Neural-network predictions (not simulated directly):

Compound & Functional & Remark & Static relative permittivity \\
\hline
a-P$_{0.56}$Si$_{0.26}$Sc$_{0.18}$O$_{0.876}$N$_{0.876}$ & ML-r2SCAN meta-GGA & a learned potential made the glass & 8.5 \\